Values estimated by a neural network for known or invented materials

1. Li2Ti2Cl8·2H2O (space group P-1): ML-r2SCAN+rVV10 mean electron mass 14.0 electron masses
2. Fr2ZnSi2O6 (space group C2221): ML-r2SCAN meta-GGA mean electron mass 0.39 electron masses
3. Cs2SmYS4 (space group Pmma): ML-r2SCAN meta-GGA mean electron mass 0.53 electron masses
4. Cs2KAcCl6 (space group P2_1/c): ML-r2SCAN+rVV10 mean electron mass 0.47 electron masses
5. NiTiMoO6 (space group Cm): ML-r2SCAN+U mean electron mass 3.2 electron masses
6. Rb2AgBr2Cl2 (space group Pmm2): ML-r2SCAN+rVV10 mean electron mass 3.3 electron masses
7. PbMgGeS4 (space group P6_3/mmc): ML-r2SCAN meta-GGA mean electron mass 0.48 electron masses
8. C14H14BrFO (space group P1): ML-r2SCAN+rVV10 mean electron mass 5.9 electron masses
9. Rb2CeAg2GeS6 (space group P-1): ML-r2SCAN meta-GGA mean electron mass 42 electron masses
10. Al4AsIrO10 (space group P6_3): ML-r2SCAN+rVV10, without spin-orbit coupling, over all directions mean electron mass 1.11 electron masses
11. RbGaS2 (space group C2/c): ML-r2SCAN+rVV10 mean electron mass 0.34 electron masses
12. LaCo2AlO5 (space group P-6m2): ML-r2SCAN+U mean electron mass 1.10 electron masses
13. Ag6B6TeSe9S2 (space group P2_1): ML-r2SCAN, without spin-orbit coupling, over all directions mean electron mass 0.40 electron masses
14. BaHF3 (space group P2_1/c): ML-r2SCAN meta-GGA mean electron mass 0.55 electron masses
15. CsLiThS3 (space group Cmcm): ML-r2SCAN+rVV10 mean electron mass 0.95 electron masses
16. Ni2ClBr3 (space group P-3m1): ML-r2SCAN+U+rVV10 mean electron mass 5.0 electron masses
17. Mg2MnAs2 (space group P3m1): ML-r2SCAN+rVV10 mean electron mass 0.60 electron masses
18. ordered Ba0.5Ca2.5LaO7 (space group C2/c): ML-r2SCAN meta-GGA mean electron mass 1.55 electron masses
19. SrHfV2WO11 (space group Cc): ML-r2SCAN meta-GGA mean electron mass 2.34 electron masses
20. C34H24W6O10Zn2 (space group P-1): ML-r2SCAN+rVV10 mean electron mass 7.2 electron masses
21. ZnPbTi2O6 (space group Amm2): ML-r2SCAN meta-GGA mean electron mass 1.49 electron masses
22. B10H8Ge2O3S (space group P-1): ML-r2SCAN+rVV10 mean electron mass 3.1 electron masses
23. Na2Sr2Si2BiRhO11 (space group Imm2): ML-r2SCAN meta-GGA mean electron mass 1.23 electron masses
24. BaGe4S5 (space group Immm): ML-r2SCAN+rVV10 mean electron mass 0.31 electron masses